Calculated results with some random noise added

approximate HSE06 gives the aluminum-boron pair (Al_Si–B_Si) in 4H-SiC (P6₃mc) a (0/-) defect level above the top of the valence band of 0.91 eV.
approximate HSE06 predicts that Au on Si's site next to interstitial Mn in diamond cubic Si (Fd-3m) has a (0/-) defect level above the top of the valence band of 0.98 eV.
approximate HSE06 predicts that Al on Mg's site next to Li on Mg's site in MgO (Fm-3m) has a (+/0) defect level above the top of the valence band of -0.19 eV.
approximate HSE06 predicts that the calcium-zirconium pair (Ca_Y–Zr_Y) in cubic Y₂O₃ (Ia3̄) has a (0/-) defect level above the top of the valence band of 5.93 eV.
approximate HSE06 gives the hafnium-nitrogen pair (Hf_Al–N_O) in α-Al₂O₃ (R3̄c) a (0/-) defect level above the top of the valence band of 7.31 eV.
approximate HSE06 predicts that a sulfur dopant on an oxygen site in bixbyite In₂O₃ (Ia3̄) has a (2+/0) defect level above the top of the valence band of 2 eV.
approximate HSE06 gives the carbon-chlorine pair (C_O–Cl_O) in monoclinic ZrO₂ (P2₁/c) (remark: a level of C_O–Cl_O may be missing) a (3+/-) defect level above the top of the valence band of 3.14 eV.
approximate HSE06 gives the lanthanum-yttrium pair (La_Zr–Y_Zr) in HfZrO₄ (Pc) (ordered mixed crystal) (remark: the host may rearrange around La_Zr–Y_Zr(+2); the host may rearrange around La_Zr–Y_Zr(+1)) a (2+/+) defect level above the top of the valence band of 0.74 eV.
approximate HSE06 gives the arsenic-fluorine pair (As_N–Fᵢ) in wurtzite GaN (P6₃mc) (remark: the host may rearrange around As_N–F_i(+1); As_N–F_i can rearrange into a lower defect) a (+/-) defect level above the top of the valence band of 1.03 eV.
approximate HSE06 predicts that the germanium-vacancy pair (Ge_Ga–Va_Ga) in monoclinic Ga₂O₃ (remark: the host may rearrange around Ge_Ga–v_Ga(+1)) has a (+/0) defect level above the top of the valence band of 0.66 eV.
approximate HSE06 predicts that Ti on Hf's site next to interstitial H in HfSiO4 (I41/amd) has a (2-/3-) defect level above the top of the valence band of 5.8 eV.
approximate HSE06 gives the vacancy-vacancy pair (Va_C–Va_C) in C (Fd3̄m) a (-/2-) defect level above the top of the valence band of 3.57 eV.
approximate HSE06 gives a vacant molybdenum site in 2H-MoS₂ (P6₃/mmc) (remark: v_Mo(-3) may not be converged) a (2-/3-) defect level above the top of the valence band of 1.85 eV.
approximate HSE06 predicts that an interstitial fluorine atom in monoclinic HfO₂ (P2₁/c) (remark: F_i(+1) can rearrange into a lower defect; the host may rearrange around F_i(0); F_i can rearrange into a lower defect) has a (+/0) defect level above the top of the valence band of 0.28 eV.
approximate HSE06 predicts that the hafnium-titanium pair (Hf_Al–Ti_Al) in wurtzite AlN has a (0/-) defect level above the top of the valence band of 5.4 eV.
approximate HSE06 gives the fluorine-nitrogen pair (F_O–N_O) in sinoite (Si₂N₂O) (remark: F_O–N_O(-2) has rearranged away from the named sites) a (0/2-) defect level above the top of the valence band of 4.69 eV.